Calculated results with some random noise added

Formula; Space group; System; Theory; Remark; Result
4H-SiC; -; B on C's site next to Mg on Si's site; approximate HSE06; B_C–Mg_Si can rearrange into a lower defect; charge-conserving binding energy for B_C(-1) + Mg_Si(-1) → B_C–Mg_Si(-2) -0.01 eV
monoclinic HfO2; P21/c; 1NN complex of a single H interstitial with substitutional F on the O site; approximate HSE06; -; binding energy (positive if they attract) (F_O(-1) + H_i(-1) → F_O–H_i(-2)) 0.31 eV